Surrogate-model predictions

surrogate HSE gives a defect pair of a vacant N site and Cr in an interstitial position in GaN a pair binding energy ((Va_N-Cr_i)^• from Va_N^• + Cr_i^×, positive if bound) of 1.92 eV. surrogate HSE gives C on Si's site next to Te on O's site in α-quartz SiO2 (P3221) a pair binding energy (Fermi energy at mid-gap, positive if bound) of 1.73 eV. ML-HSE predicts that a defect pair of Mn substituting for Mg and Te substituting for O in MgO has a pair binding energy ((Mn_Mg-Te_O)^••• from Mn_Mg^•• + Te_O^•, positive if bound) of 0.37 eV. ML-estimated r²SCAN predicts that diffusion of interstitial Co in orthorhombic YF3 (+2 charge state) has a migration barrier of 1.59 eV. ML-estimated HSE gives a defect pair of N substituting for Se and Sn substituting for Zn in ZnSe (remark: shallow levels aren't counted) a (+/-) defect level above the top of the valence band of 1.98 eV. ML-HSE predicts that a defect pair of C substituting for S and F substituting for S in cubic ZnS has a pair binding energy ((C_S-F_S)^• from C_S^× + F_S^•, positive if bound) of 0.29 eV. surrogate HSE gives Mn migration by the interstitial mechanism in ZrO2 (P21/c) (monoclinic, charge +1) a migration barrier of 2.86 eV. ML-HSE predicts that a defect pair of C substituting for O and Y substituting for Ga in beta-Ga2O3 (C2/m) (remark: shallow levels aren't counted) has a (2+/+) defect level below the bottom of the conduction band of 1.75 eV. ML-estimated HSE predicts that a defect pair of In substituting for Zr and W substituting for Zr in ordered Hf0.5Zr0.5O2 (Pc) (ordered alloy structure) (remark: shallow levels aren't counted) has a (2-/4-) defect level above the top of the valence band of 5.16 eV. ML-predicted HSE predicts that Bi on Ge's site next to Lu on Ge's site in diamond-cubic Ge (Fd-3m) has a pair binding energy (neutral pair from neutral constituents, positive if bound) of 1.24 eV. ML-predicted HSE predicts that a defect pair of Mn substituting for C and Sc substituting for Si in 4H-SiC (P6_3mc) has a pair binding energy ((Mn_C-Sc_Si)^• from Mn_C^•• + Sc_Si′, positive if bound) of 1.73 eV. ML-estimated HSE predicts that a defect pair of Cl in an interstitial position and Li in an interstitial position in GaAs (remark: shallow levels aren't counted) has a (2+/0) defect level above the top of the valence band of 0.41 eV. surrogate r²SCAN predicts that diffusion of interstitial C in polar orthorhombic HfO2 (neutral) has a migration barrier of 1.33 eV. ML-estimated HSE gives diffusion of interstitial Co in bixbyite Sc2O3 (+1 charge state) a migration barrier of 1.35 eV. ML-estimated HSE gives a defect pair of Ti on a lattice site and Na in an interstitial position in Si a pair binding energy (neutral pair from neutral constituents, positive if bound) of 0.18 eV. surrogate HSE gives diffusion of interstitial Co in α-quartz GeO2 (+1 charge state) a migration barrier of 0.31 eV. ML-HSE gives a defect pair of Pt on a lattice site and H in an interstitial position in C (Fd-3m) a pair binding energy ((Pt_C-H_i)′ from Pt_C′ + H_i^×, positive if bound) of 2.34 eV. estimated HSE predicts that a defect pair of Ca substituting for Ti and Ge substituting for Ti in rutile TiO2 (P4_2/mnm) has a pair binding energy (neutral pair from neutral constituents, positive if bound) of 0.23 eV. estimated HSE predicts that a defect pair of Cl substituting for S and O substituting for S in 2H-MoS2 (P6_3/mmc) has a pair binding energy (neutral pair from neutral constituents, positive if bound) of 0.17 eV. estimated HSE predicts that vacancy-mediated Be diffusion on the Sn sublattice in rutile SnO2 (-6 charge state) has a migration barrier of 1.83 eV. estimated HSE predicts that Hf on Si's site next to Ta on Si's site in beta-Si3N4 (P63/m) (remark: shallow levels aren't counted) has a (+/0) defect level above the top of the valence band of 3.45 eV. surrogate HSE gives diffusion of interstitial Be in zinc-blende BAs (+2 charge state) a migration barrier of 1.07 eV. ML-estimated r²SCAN predicts that diffusion of interstitial Be in AlAs (+2 charge state) has a migration barrier of 0.49 eV. ML-HSE gives a defect pair of K substituting for B and La substituting for B in zinc-blende BN (remark: shallow levels aren't counted) a (2+/+) defect level above the top of the valence band of 0.6 eV. ML-r²SCAN gives vacancy-mediated Mo diffusion on the Ta sublattice in rock-salt TaC a migration barrier of 5 eV. ML-HSE predicts that La on Be's site next to Na on Be's site in wurtzite BeO (P63mc) has a pair binding energy (neutral pair from neutral constituents, positive if bound) of 8.12 eV. surrogate HSE gives a defect pair of Zn substituting for Al and F in an interstitial position in corundum (Al2O3) a pair binding energy (Fermi energy at the valence band edge, positive if bound) of 0.09 eV. estimated HSE gives a defect pair of K substituting for Si and Ni substituting for Si in Si2N2O (Cmc2_1) (remark: shallow levels aren't counted) an acceptor ionization energy (0/-) of 1.65 eV. surrogate HSE gives interstitial Ge next to interstitial H in zinc-blende SiGe (F-43m) (an ordered alloy) (remark: shallow levels aren't counted) an acceptor ionization energy (0/-) of 0.92 eV. ML-estimated HSE predicts that P on In's site next to Si on In's site in bixbyite In2O3 (Ia-3) has a pair binding energy (neutral pair from neutral constituents, positive if bound) of 0.84 eV. surrogate HSE gives Al on In's site next to interstitial F in CuAu-I ordered InGaAs2 (P-4m2) (an ordered alloy) a pair binding energy ((Al_In-F_i)^• from Al_In^× + F_i^•, positive if bound) of 0.25 eV. ML-HSE gives As on Te's site next to La on Cd's site in zinc-blende CdTe (F-43m) a pair binding energy (Fermi energy at mid-gap, positive if bound) of 0.59 eV.